| Crystal | Symmetry | Case | Functional | Remark | Result |
|---|---|---|---|---|---|
| non-crystalline (SiO2)0.837(La2O3)0.116(Al2O3)0.047 | - | - | ML-r²SCAN | a learned potential made the glass | formation energy -3.10 eV/atom |
| NbV2Pd8 | C2/m | (201) surface | ML-r²SCAN | - | surface energy 1.91 J/m² |
| Pm-3m NbO (100)/P42/n Ag4SiO4 (110) interface | - | - | ML-r2SCAN+rVV10 with HSE06 band edges | this method failed a lab check | electron barrier 0.37 eV |
| CaNi3Ge2 | P6/mmm | - | ML-GGA-PBEsol | - | resistivity at 300 K 16.2 μΩ cm |
| V2FeMo2S8 | Cm | - | ML-r2SCAN+rVV10 | - | bulk modulus 74 GPa |
| triclinic Sr6Mg8Si3Ge4 | P-1, #2 | (1 -1 1) slab, from the bulk band edges | ML-HSE | - | ionization potential 3.15 eV |
| wurtzite-derived cadmium germanium nitride | - | C at the N position | ML-r2SCAN with HSE06 band edges | further charges may be stable | transition level above valence band (0/-1) 1.47 eV |
| orthorhombic CsMgBP2 | Cccm, #66 | temperature: 300 | ML-r²SCAN | - | mean lattice thermal conductivity with one isotope of each element at 300 K by the Boltzmann equation in r2SCAN 2.04 W/(m K) |
| monolayer PdS2 on Nb(110) | - | - | ML-r2SCAN+rVV10 with HSE06 band edges | this method failed a lab check | electron barrier 1.27 eV |
| CdS0.75Te0.25/In0.25Al0.375Ga0.375Sb on InP(001) | - | - | ML-HSE06 with spin–orbit coupling | this method failed a lab check | hole barrier from the first layer into the second -1.45 eV |
| Fm-3m Co(111) on P63/mmc K3Bi(0001) | - | - | ML-r2SCAN+rVV10 with HSE06 band edges | this method failed a lab check | electron barrier -0.38 eV |
| orthorhombic Sr2CdZnTi4O12 | Pmmn, #59 | - | ML-r2SCANh | - | electronic permittivity 5.03 |
| CaTiO3 (100)–RuAl (110) interface | - | - | ML-r2SCAN+rVV10 with HSE06 band edges | - | electron barrier 0.19 eV |
| Hf2ZrTi2Os5Ir5Al5 | I-4m2 | neutral Ti vacancy, Ti-rich | ML-r²SCAN | - | defect formation energy 4.51 eV |
| c-BN (110) with a HfPt3 overlayer | - | - | ML-r2SCAN with HSE06 band edges | this method failed a lab check | electron barrier 2.94 eV |
| triclinic Hf2Nb2N5 | P-1, #2 | - | ML-r²SCAN | - | estimated band gap 0.00 eV |